Predictions of a model fitted to DFT (not calculations):

With ML-r²SCAN with hybrid band edges, we obtain for amorphous La0.9Zn0.1O1.45 on GaN (remark: a learned potential made the glass; this method failed a lab check) a conduction band offset (CBO, La<sub>0.9</sub>Zn<sub>0.1</sub>O<sub>1.45</sub> relative to GaN) of 1.59 eV.

With ML-r²SCAN with hybrid band edges, we obtain for the a-Zr<sub>0.6</sub>Sm<sub>0.4</sub>O<sub>1.8</sub>/InP interface (remark: a learned potential made the glass; this method failed a lab check; 4f levels left out) a conduction band offset (CBO, Zr<sub>0.6</sub>Sm<sub>0.4</sub>O<sub>1.8</sub> relative to InP) of 2.30 eV.

With ML-r²SCAN with hybrid band edges, we obtain for the a-Ga<sub>0.9</sub>Ta<sub>0.1</sub>O<sub>1.6</sub>/4H-SiC interface (remark: a learned potential made the glass; this method failed a lab check) a conduction band offset (CBO, Ga<sub>0.9</sub>Ta<sub>0.1</sub>O<sub>1.6</sub> relative to 4H-SiC) of -0.68 eV.

With ML-r²SCAN with hybrid band edges, we obtain for the a-Mg<sub>0.7</sub>Mo<sub>0.3</sub>O<sub>1.3</sub>/GaN interface (remark: a learned potential made the glass; this method failed a lab check) a conduction band offset (CBO, Mg<sub>0.7</sub>Mo<sub>0.3</sub>O<sub>1.3</sub> relative to GaN) of 0.81 eV.

With ML-r²SCAN with hybrid band edges, we obtain for the a-Ga<sub>0.8</sub>Ta<sub>0.2</sub>O<sub>1.7</sub>/GaN interface (remark: a learned potential made the glass; this method failed a lab check) a conduction band offset (CBO, Ga<sub>0.8</sub>Ta<sub>0.2</sub>O<sub>1.7</sub> relative to GaN) of 0.98 eV.

With ML-r²SCAN with hybrid band edges, we obtain for amorphous Al0.6In0.4O1.29N0.14 on SiGe (remark: a learned potential made the glass; this method failed a lab check) a conduction band offset (CBO, Al<sub>0.6</sub>In<sub>0.4</sub>O<sub>1.29</sub>N<sub>0.14</sub> relative to SiGe) of -0.03 eV.

With ML-r²SCAN with hybrid band edges, we obtain for amorphous Ta0.6B0.4Se2.1 on 4H-SiC (remark: a learned potential made the glass; this method failed a lab check) a conduction band offset (CBO, Ta<sub>0.6</sub>B<sub>0.4</sub>Se<sub>2.1</sub> relative to 4H-SiC) of 0.57 eV.

With ML-r²SCAN with hybrid band edges, we obtain for amorphous Ge0.7Sr0.3O1.7 on 4H-SiC (remark: a learned potential made the glass; this method failed a lab check) a conduction band offset (CBO, Ge<sub>0.7</sub>Sr<sub>0.3</sub>O<sub>1.7</sub> relative to 4H-SiC) of 0.09 eV.

With ML-r²SCAN with hybrid band edges, we obtain for amorphous Be1O0.61N0.26 on GaN (remark: a learned potential made the glass; this method failed a lab check) a conduction band offset (CBO, Be<sub>1</sub>O<sub>0.61</sub>N<sub>0.26</sub> relative to GaN) of 2.68 eV.

With ML-r²SCAN with hybrid band edges, we obtain for amorphous Ba2Sc2O5 on 3C-SiC (remark: a learned potential made the glass; this method failed a lab check) a conduction band offset (CBO, Ba<sub>2</sub>Sc<sub>2</sub>O<sub>5</sub> relative to 3C-SiC) of 2.45 eV.

With ML-r²SCAN with hybrid band edges, after melting in r²SCAN, we obtain for the a-Hf<sub>0.8</sub>Zr<sub>0.2</sub>O<sub>2</sub>/monolayer WS<sub>2</sub> interface (remark: this method failed a lab check) a conduction band offset (CBO, Hf<sub>0.8</sub>Zr<sub>0.2</sub>O<sub>2</sub> relative to WS<sub>2</sub>) of 1.80 eV.

Calculations on the a-Zr<sub>0.9</sub>Mg<sub>0.1</sub>O<sub>1.9</sub>/GaN interface with ML-r²SCAN with hybrid band edges (remark: a learned potential made the glass; this method failed a lab check) yield a conduction band offset (CBO, Zr<sub>0.9</sub>Mg<sub>0.1</sub>O<sub>1.9</sub> relative to GaN) of 1.38 eV.